Machine-learning estimates, not calculations

| Compound | Method | Remark | Interfacial work of separation [J m⁻²] |
|---|---|---|---|
| Ca4Sb2O(001)/CaO2(001) interface | ML-predicted r2SCAN+rVV10 | - | 0.74 |
| AgMg(110) in contact with sinoite-structured Si2N2O(110) | ML-predicted r2SCAN+rVV10 | this method failed its lab check | 1.9 |
| Ta2C(01-11)/NbO(110) interface | ML-predicted r2SCAN+rVV10 | - | 2.17 |
| BaMoO4(001)/NaYS2(10-14) interface | ML-predicted r2SCAN+rVV10 | - | 0.88 |
| hexagonal Co(10-11)/Na3Sb(0001) interface | ML-predicted r2SCAN+rVV10 | this method failed a lab check: work of separation | 1.08 |
| TbHg(110)/InGaSb2(001) [zincblende (100)] interface | ML-predicted r2SCAN+rVV10 | this method failed a lab check: work of separation | 1.7 |
| Zr9S2(001)/Nb3Al2C(100) interface | ML-predicted r2SCAN+rVV10 | - | 4.11 |
| ScNi2(110)/cubic SrZrO3(100) interface | ML-predicted r2SCAN+rVV10 | this method failed a lab check: work of separation | 2.55 |